Surrogate-model predictions

ML-predicted r2SCAN+rVV10 gives Tl(0001) in contact with corundum-type Ga2O3(11−20) (remark: this method failed a lab check: a work of adhesion's change between two substrates) an interfacial work of separation of 0.67 J m-2.
ML-predicted r2SCAN+rVV10 gives Na(100) on top of SrMg(100) an interfacial work of separation of 0.88 J m-2.
ML-predicted r2SCAN+rVV10 predicts that orthorhombic CaSnO3(010) on top of SrF2(110) has an interfacial work of separation of 0.93 J m-2.
ML-predicted r2SCAN+rVV10 predicts that PdS(001) on top of BaSnO3(100) has an interfacial work of separation of 1.24 J m-2.
ML-predicted r2SCAN+rVV10 gives Pnma Ir2Si(100) on Pbam Y4C5(100) an interfacial work of separation of 3.03 J m-2.
ML-predicted r2SCAN+rVV10 gives NiMnSb(110) on top of YGe(111) an interfacial work of separation of 1.9 J m-2.
ML-predicted r2SCAN+rVV10 predicts that InAs(100) on top of NdSF(001) has an interfacial work of separation of 0.42 J m-2.
ML-predicted r2SCAN+rVV10 predicts that WSe2(0001) on top of CuGaO2(01-12) has an interfacial work of separation of 0.42 J m-2.
ML-predicted r2SCAN+rVV10 gives LaH2(111) on top of SrTl(110) an interfacial work of separation of 1.05 J m-2.
ML-predicted r2SCAN+rVV10 predicts that HfSi(110) on top of CuTe(001) has an interfacial work of separation of 0.89 J m-2.
ML-predicted r2SCAN+rVV10 gives AlAs(110) on top of Si(111) an interfacial work of separation of 1.74 J m-2.
ML-predicted r2SCAN+rVV10 predicts that LuPd(110) on top of Ta(110) has an interfacial work of separation of 3.74 J m-2.
ML-predicted r2SCAN+rVV10 predicts that Pm-3m YPd3(110) on Pm-3m SrTl(110) has an interfacial work of separation of 2.83 J m-2.
ML-predicted r2SCAN+rVV10 gives YCu5(0001) on top of LaCu2(0001) an interfacial work of separation of 3 J m-2.
ML-predicted r2SCAN+rVV10 predicts that Ta2Ni(211) on top of Sb2Te(0001) has an interfacial work of separation of 2.31 J m-2.
ML-predicted r2SCAN+rVV10 gives Ir(001) in contact with YB-terminated YB2(11−21) (remark: this method has passed no lab check, and failed one on pairs that react) an interfacial work of separation of 5.07 J m-2.
ML-predicted r2SCAN+rVV10 gives InGaAs2(001) [zincblende (100)] on top of SrSnO3(101) an interfacial work of separation of 1.37 J m-2.
ML-predicted r2SCAN+rVV10 predicts that ScAs(100) on top of LaCuO2(01-12) (remark: this method failed a lab check: work of separation) has an interfacial work of separation of 1.25 J m-2.
ML-predicted r2SCAN+rVV10 gives CuPd(110) on BN(110) (zinc blende structure) (remark: this method failed its lab check) an interfacial work of separation of 1.62 J m-2.
ML-predicted r2SCAN+rVV10 gives HfN(100) on top of NdZn(100) an interfacial work of separation of 2.1 J m-2.
ML-predicted r2SCAN+rVV10 predicts that Ge2ON2(100) on top of Cs2HgO2(110) has an interfacial work of separation of 0.87 J m-2.
ML-predicted r2SCAN+rVV10 predicts that AgScO2(0001) on top of t-HfO2(101) has an interfacial work of separation of 1.02 J m-2.
ML-predicted r2SCAN+rVV10 gives hexagonal MoTe2(0001) on top of cubic CdSe(110) an interfacial work of separation of 0.26 J m-2.
ML-predicted r2SCAN+rVV10 predicts that PbS(110) on top of tetragonal PbTiO3(100) has an interfacial work of separation of 0.75 J m-2.